ML-r2SCAN gives Ti₃LuAs₂ (I4mm, tetragonal) a bulk modulus (K) of 120 GPa.
ML-r2SCAN predicts that Zn₂Pd₈Zr (C2/m, monoclinic) has a reflectivity at 633 nm of 59.4 %.
ML-r2SCAN with spin–orbit coupling gives Sr6Ge2NF (Fm-3m) a conduction-band spin splitting Δ_c of 0.0 meV.
ML-r2SCAN predicts that Ta3RuAl2C (Fd-3m) has an absorptive part of the interband relative permittivity at 1 eV of 38.8.
ML-r2SCAN gives RuSiO₄ (I4₁md, tetragonal) a band gap pressure coefficient of -6 meV/GPa.
ML-r2SCAN+rVV10 with HSE06 band edges gives a RuB₂ (100)/GaF₃ (101̄4) Schottky contact (remark: this method failed a lab check) a Schottky barrier height for holes of 6.00 eV.
ML-r2SCAN+U predicts that NiCu₂Mg₄SrO₈ (P1̄, triclinic) has a predicted ∂E_g/∂(ln V) of 0.65 eV.
ML-r2SCAN+rVV10 gives In₆Pd₄TiLi₅ (F4̄3m, cubic) a DOS at E_F of 0.380 per eV per atom.
ML-r2SCAN predicts that AgMn₃Sc₂ (Immm, orthorhombic) has an average sound velocity of 3.17 km/s.
ML-r2SCAN gives WRh₄₂Cr₁₄VZr₃Mg₃ (P1, triclinic) a Fermi-level DOS including spin-orbit effects of 0.79 per eV per atom.
ML-r2SCAN+U predicts that MoRb₄F₇ (C2/m, monoclinic) has a separation of the two highest valence bands in the VBM spin channel of 0.011 eV.
ML-r2SCAN predicts that Rh₂PdAl₅Mn₃Y₂ (P6̄2m, hexagonal) has a Fermi-level DOS including spin-orbit effects of 0.500 per eV per atom.
ML-r2SCAN predicts that ZnNi₂Sr (R3̄m, rhombohedral) has a real part ε_1 of the complex permittivity for 633 nm light of -1.6.
ML-r2SCAN predicts that ScPd3Al3 (Pmmn) has an absorptive part of the interband relative permittivity at 3 eV of 9.6.
ML-r2SCAN+rVV10 shifted to the HSE06 gap gives O₁₅H₁₁Br₂MnP₃ (C2/c, monoclinic) a photon energy hν at the 10 per micron onset of direct absorption of 6.49 eV.
ML-r2SCAN predicts that GaRh₄Ti₅ (P4/mmm, tetragonal) has a reflectivity at 633 nm of 49.4 %.